Estimates, from a fitted model

The ML-estimated direct gap shown by Mn₀.₃Nb₀.₇O₂ is 2.71 eV.